## GaAs0.5P0.5/In0.125Ga0.875As on Al0.375Ga0.625P(110)
ML-HSE06 with spin–orbit coupling results
remark: this method failed a lab check
hole barrier from the first layer into the second: -0.44 eV

## RbSbH₅N₉ [Cmm2, #35]
ML-r2SCAN+rVV10 results
formation energy: -0.03 eV/atom

## monolayer SnO on HfSiS
ML-r2SCAN+rVV10 results
unrelaxed work of separation: 0.25 J/m²

## Mo₁₀Os₄La₅ [P4/mbm, #127]
ML-r²SCAN results
bulk modulus: 140 GPa

## W₃CuMn₂O₉ [Pnma, #62]
ML-r2SCAN+U results
remark: without LO-TO splitting
highest zone-center phonon frequency: 801 cm-1

## P6₃/mmc Zr₃Al₃C₅(0001)/Cmcm TaB(111) interface, fit 2
ML-r2SCAN+rVV10 results
remark: this method failed a lab check
work of separation: 3.44 J/m²

## BiAlTeO6 [P312]
ML-r²SCAN results
electronic permittivity by r2SCAN: 4.42

## glassy Al₀.₇₂Hf₀.₂₃La₀.₀₅O₁.₆₁₅
ML-r2SCAN with HSE06's shift results
remark: a learned potential made the glass; this method failed a lab check
estimated Tauc gap: 6.02 eV

## Nb8C5N5 [Cmmm]
ML-r²SCAN results
mean linear thermal expansion at 300 K: 6.5 ppm/K

## Y2(CN2)3 [R-3c]
ML-HSE06 results
electronic permittivity: 3.32

## interface of KTaO₃ with Ba₀.₅Sr₀.₅TiO₃, strained to AgTaO₃ (001)
an ML model of a dielectric-dependent hybrid with spin–orbit coupling results
remark: this method failed a lab check
electron barrier from the first layer into the second: -0.06 eV

## diamond(111) contacted by YPt₃
ML-r2SCAN with HSE06 band edges results
remark: this method failed a lab check
electron barrier: 4.17 eV

## Co(OH)Cl [P63mc], (10-10) surface, from the bulk band edges
ML-HSE06 results
ionization energy: 7.43 eV

## HfRaGe₃O₉ [P-6c2, #188], Raᵢ diffusion, ion charge: 2, path: the easiest
ML-r2SCAN on a learned potential's paths results
migration barrier: 1.93 eV

## glassy Ba₀.₅Ga₀.₃₄La₀.₁₆O₁.₂₅
ML-r2SCAN+rVV10 results
remark: a learned potential made the glass
Young's modulus: 52.8 GPa

## (041)-oriented MoCaB₄ surface [Pbam, #55]
ML-r²SCAN results
ionization energy: 3.87 eV

## Cu11ZnGa4 [Cmm2], (112) surface
ML-r²SCAN results
surface energy: 1.31 J/m2

## AlLa₂P₃ [Pnma, #62], phosphorus-on-lanthanum antisite, defect formation energy minimized over growth conditions
ML-r2SCAN with HSE06 band edges results
remark: further charges may be stable
formation energy with Fermi level in mid gap: 2.24 eV

## Fm-3m NaBr(100) covered by R-3m KLaS₂(10-14)
ML-r2SCAN+rVV10 with HSE06 band edges results
valence offset (film less substrate): 1.24 eV

## amorphous Ge42Se15S43
ML-r2SCAN+D3 results
remark: a learned potential made the glass
estimated gap without tail states: 1.88 eV

## AgMg₄P₃O₁₂ [R3c, #161]
ML-r²SCAN results
hole mass: 11.3 m_e

## NbMnF₆ [Fm-3m, #225], Mn–Nb exchange defect, charge: 0
ML-r2SCAN+U results
energy to exchange two nearby atoms: 2.05 eV

## glassy Ge₃₅S₂₇Sb₅Si₁₂Te₂₁
an ML model of a learned potential results
density: 3.96 g/cm³

## interface of SiGe (71.875% Ge) with SiGe (68.75% Ge), strained to Si (001)
ML-HSE06 with spin–orbit coupling results
remark: this method failed a lab check
electron barrier from the first layer into the second: -0.01 eV

## interface of β-Al₀.₂₅In₀.₅Ga₁.₂₅O₃ with β-(In₀.₂₅Ga₀.₇₅)₂O₃, strained to β-Al₀.₅In₀.₅GaO₃ (001)
an ML model of a dielectric-dependent hybrid with spin–orbit coupling results
remark: this method failed a lab check
hole barrier from the first layer into the second: 0.07 eV

## MnTaGe [Pnma, #62], neutral tantalum-site vacancy, in the tantalum-rich limit
ML-r²SCAN results
formation energy: 1.91 eV

## Fd-3m ZnGa2O4(100) on Cmce LaOS(110)
ML-r2SCAN+rVV10 results
remark: this method failed a lab check
work of separation: 1.64 J/m²

## AlGaN₂(0001) contacted by La₃Sn₇
ML-r2SCAN with HSE06 band edges results
remark: this method failed a lab check
electron barrier: 1.52 eV

## (201)-oriented CuGaGeSiAs₂Bi₂ surface [P1, #1]
ML-r²SCAN results
surface energy: 0.57 J/m2

## CuAg₄I₅ [P-1, #2]
ML-HSE06 results
estimated band gap: 2.46 eV

## C₁₀H₁₆Li₄Hf₂O₁₀ [P-1, #2]
ML-r2SCAN+rVV10 results
remark: without LO-TO splitting
highest zone-center phonon frequency: 3178 cm-1

## glassy Si₀.₆₉Y₀.₃₁O₁.₈₄₅
ML-r2SCAN+rVV10 results
remark: a learned potential made the glass
formation energy: -3.24 eV/atom